# ML estimates for known or invented materials

With ML-r2SCAN, we obtain for GaAs(110) with a Eu overlayer a specific interface energy γi of -2.86 J/m².

With ML-r2SCAN, we obtain for amorphous Fe54B22Mo21Ta3 (remark: a learned potential made the glass; the modulus is about 15% above a fully relaxed glass's) an elastic modulus of 182 GPa.

With ML-r2SCAN, we obtain for CCaNiO (P4/nmm) a predicted electronic band gap of 0.00 eV.

With ML-r2SCAN, we obtain for the (141) Ag₇BaPd₅ surface (Imm2) a surface energy σ of 1.06 J/m².